Machine-learning estimates, not calculations

At the estimated r2SCAN+rVV10 level, Fm-3m Rh(111) on F-43m AgI(110) (remark: this method failed a lab check: work of separation) shows an interface separation energy of 1.1 J/m².
At the estimated r2SCAN+rVV10 level, magnesium(0001) bonded to rock salt-structured zirconium nitride (001) (remark: this method has passed no lab check, and failed one on pairs that react) shows a work of interfacial separation per unit area of 1.29 J/m².
At the estimated r2SCAN+rVV10 level, La(111) on Ta2O5(100) (B-type pentoxide structure) (remark: this method failed a lab check: a work of adhesion's change between two substrates) shows a work of interfacial separation per unit area of 1.7 J/m².
At the estimated r2SCAN+rVV10 level, orthorhombic Ru2Si(001) on hexagonal PtSn(10-11) shows an interface separation energy of 3.24 J/m².
According to estimated r2SCAN+rVV10, hexagonal magnesium(10-11) on cubic niobium-tin(111) has an interface separation energy of 2.25 J/m².
At the estimated r2SCAN+rVV10 level, Mo(110) on Sb2O3(100) (valentinite structure) (remark: this method failed a lab check: a work of adhesion's change between two substrates) shows a work of interfacial separation per unit area of 0.87 J/m².
At the estimated r2SCAN+rVV10 level, titanium disilicide (021) [Cmcm] on cubic zinc sulfide (110) (remark: this method failed a lab check: work of separation) shows an interface separation energy of 0.87 J/m².
At the estimated r2SCAN+rVV10 level, tetragonal PaAs2(001) on orthorhombic dicesium trisulfide (010) (remark: this method failed a lab check: work of separation) shows an interface separation energy of 0.43 J/m².
At the estimated r2SCAN+rVV10 level, cubic ZrRu(110) on NaTl-type LiGa(111) shows an interface separation energy of 2.1 J/m².
At the estimated r2SCAN+rVV10 level, cubic iron rhodium (100) on Td-WTe2(001) shows an interface separation energy of 1.56 J/m².
According to estimated r2SCAN+rVV10, hexagonal manganese arsenide (10-10) on tetragonal diiron boride (001) has an interface separation energy of 2.68 J/m².
According to estimated r2SCAN+rVV10, Pnma PdSi(101) on Fm-3m TaC(100) has an interface separation energy of 1.92 J/m².
According to estimated r2SCAN+rVV10, rock-salt erbium arsenide (100) on orthorhombic strontium zinc oxide (001) (remark: this method failed a lab check: work of separation) has an interface separation energy of 1.27 J/m².
At the estimated r2SCAN+rVV10 level, Cmcm HfGe2(010) on P63/mmc WB2(0001) shows an interface separation energy of 4.55 J/m².
According to estimated r2SCAN+rVV10, tetragonal Pd4Se(001) on cubic yttrium dihydride (110) has an interface separation energy of 3.19 J/m².
At the estimated r2SCAN+rVV10 level, tetragonal niobium phosphide (001) on wurtz-stannite AgCd2GaS4(100) (remark: this method failed a lab check: work of separation) shows an interface separation energy of 2.54 J/m².
At the estimated r2SCAN+rVV10 level, perovskite lanthanum rhodate (001) on loellingite iron diarsenide (010) shows an interface separation energy of 1.62 J/m².
At the estimated r2SCAN+rVV10 level, orthorhombic V6Si5(010) on hafnium oxide (010) [Pbca] (remark: this method failed a lab check: work of separation) shows an interface separation energy of 2.27 J/m².
At the estimated r2SCAN+rVV10 level, cubic YZn(111) on fcc copper(100) shows an interface separation energy of 2.95 J/m².
At the estimated r2SCAN+rVV10 level, orthorhombic lanthanum yttrium oxide (100) on tetragonal Rb2HgO2(001) shows an interface separation energy of 0.33 J/m².
At the estimated r2SCAN+rVV10 level, hexagonal Zr5Al3C(10-11) on orthorhombic BaCu2Se2(001) (remark: this method failed a lab check: work of separation) shows an interface separation energy of 3.18 J/m².
At the estimated r2SCAN+rVV10 level, tetragonal zirconium silicon sulfide (001) on orthorhombic GeAsSe(001) (remark: this method failed a lab check: work of separation) shows an interface separation energy of 0.41 J/m².
At the estimated r2SCAN+rVV10 level, Fm-3m LaSe(100) on Fm-3m NaCl(100) (remark: this method failed a lab check: work of separation) shows an interface separation energy of 0.34 J/m².
At the estimated r2SCAN+rVV10 level, cubic iron disulfide (100) on orthorhombic antimony trisulfide (100) shows an interface separation energy of 0.47 J/m².